Machine-learning estimates, not calculations

[ML-predicted r2SCAN+rVV10] C2/m Ti8Se3(001)/Pnma ZrPtGe(001) interface: work of separation per unit area = 3.2 J/m²